Predictions of a model fitted to DFT (not simulated directly)

crystal & symmetry & functional & static ε$_r$ \\
\hline
Br4 Os1 Y4 & C2/c, #15 & ML-r2SCAN and r2SCAN+rVV10 & 13.8 \\
Mg3 S4 Zn1 & P$\bar{4}$3m, #215 & ML-DFT-r2SCAN & 6.8 \\
AgBe2InSe4 & I-42m & ML-r2SCAN and r2SCAN+rVV10 & 9.3 \\
Mg2VCuO6 & Pnma & ML-PBEsol+U & 14.3 \\
Mg2NiTiO4 & C2/m & ML-r2SCAN+U, with HSE06's ε∞ & 16.1 \\
Ba1 Sc2 Te4 & Pnma, #62 & ML-DFT-r2SCAN & 18.8 \\
Cr1 K1 P2 S2 Se5 & C2, #5 & ML-r2SCAN and r2SCAN+rVV10 & 9.3 \\
Mg2 Mo1 O10 Sc1 Y1 & Fddd, #70 & ML-DFT-r2SCAN & 21.3 \\
Ge1 Mn2 O6 & C2/m, #12 & ML-r2SCAN, with HSE06's ε∞ & 14.0 \\
Cs1 Sc1 Te3 Zn1 & Cmcm, #63 & ML-r2SCAN and r2SCAN+rVV10 & 14.0 \\
Li$_2$C$_6$H$_2$Se$_4$·2H$_2$O & C2/m, #12 & ML-DFT-r2SCAN & 5.83 \\
Au1 La1 Se3 Sr1 & Cmcm, #63 & ML-r2SCAN and r2SCAN+rVV10 & 17.4 \\
Cu1 Ga1 Mg2 Se4 & I$\bar{4}$2m, #121 & ML-r2SCAN and r2SCAN+rVV10 & 8.3 \\
B2 La1 O6 Y1 & P$\bar{1}$, #2 & ML-r2SCANh & 12.6 \\
rhodium trifluoride (RhF$_3$) & Pm$\bar{3}$m, #221 & ML-DFT-r2SCAN & 5.37 \\
Al1 P1 Se1 Zn1 & R3m, #160 & ML-HSEsol & 9.2 \\
Cr1 F6 Rb1 Sr1 & I422, #97 & ML-r2SCAN+U and HSE06 & 6.25 \\
Li6 O7 Sn2 & P$\bar{1}$, #2 & ML-HSEsol & 12.5 \\
O8 Rb1 Re2 Tl1 & P$\bar{1}$, #2 & ML-DFT-r2SCAN & 7.9 \\
Rb4 S14 Sr2 U3 & P2$_1$/c, #14 & ML-r2SCAN and PBEsol & 12.5 \\
Al2 F4 S1 & P4$_2$/n, #86 & ML-r2SCAN0 & 6.16 \\
Pt2 Sc1 Sn2 V1 & Pmn2$_1$, #31 & ML-DFT-r2SCAN & 26.6 \\
N4 Sc2 W1 & Pmma, #51 & ML-DFT-r2SCAN & 23.6 \\
Li2VF5 & C2/c & ML-r2SCAN+U and HSE06 & 7.4 \\